Estimates for ideal, clean interfaces

[surrogate r2SCAN+rVV10] ScNiSb (110) (F-43m) with an YCo5 (11-21) (P6/mmm) overlayer (remark: this method failed a lab check: work of separation): ideal work of separation = 2.88 J/m²
[surrogate r2SCAN+rVV10] W (110) coating on HfSi2 (101) (C49 structure) (remark: this method has passed no lab check, and failed one on pairs that react): ideal work of separation = 3.95 J/m²
[surrogate r2SCAN+rVV10] XeF4 (10-2) (P21/c) with a Ti3AlC (110) (Pm-3m) overlayer (remark: this method failed a lab check: work of separation): ideal work of separation = 9.69 J/m²
[surrogate r2SCAN+rVV10] R-3m As(0001) on P63/mcm Zr5Al3C(10-11): ideal work of separation = 2.42 J/m²
[surrogate r2SCAN+rVV10] GdAlO3 (110) (Pnma) with a LaRu2 (111) (Fd-3m) overlayer (remark: this method failed a lab check: work of separation): ideal work of separation = 2.15 J/m²
[surrogate r2SCAN+rVV10] Sc2C (01-11) (P-3m1) with a HoRh (110) (Pm-3m) overlayer: ideal work of separation = 2.36 J/m²
[surrogate r2SCAN+rVV10] RuTe2 (111) (Pa-3) with a Ti3O (0001) (P-31c) overlayer (remark: this method failed a lab check: work of separation): ideal work of separation = 3.47 J/m²
[surrogate r2SCAN+rVV10] GaSb (110) (F-43m) with a ZrTe (10-11) (P-6m2) overlayer (remark: this method failed a lab check: work of separation): ideal work of separation = 1.56 J/m²
[surrogate r2SCAN+rVV10] CdSe (100) (F-43m) with a ScB2 (10-11) (P6/mmm) overlayer (remark: this method failed a lab check: work of separation): ideal work of separation = 1.26 J/m²
[surrogate r2SCAN+rVV10] Cu3TaS4 (100) (P-43m) with a K (100) (Im-3m) overlayer (remark: this method failed a lab check: work of separation): ideal work of separation = 1.01 J/m²
[surrogate r2SCAN+rVV10] CdBr2 (0001) (P63mc) [4H polytype] with a LiCl (100) (Fm-3m) overlayer: ideal work of separation = 0.2 J/m²
[surrogate r2SCAN+rVV10] TiSi (001) (Pnma) with a CuS (0001) (P63/mmc) overlayer: ideal work of separation = 2.38 J/m²
[surrogate r2SCAN+rVV10] ZrIr3 (110) (Pm-3m) with a HoTe (100) (Fm-3m) overlayer: ideal work of separation = 2.91 J/m²
[surrogate r2SCAN+rVV10] P6/mmm NbAu2(10-10) on Pnma ThS2(001) (remark: this method failed a lab check: work of separation): ideal work of separation = 2.23 J/m²
[surrogate r2SCAN+rVV10] I4/mcm Hf2Si(211) on Fm-3m KBr(100) (remark: this method failed a lab check: work of separation): ideal work of separation = 0.54 J/m²
[surrogate r2SCAN+rVV10] Sb(0001) on RuSi(110) (caesium chloride structure) (remark: this method has passed no lab check, and failed one on pairs that react): ideal work of separation = 1.12 J/m²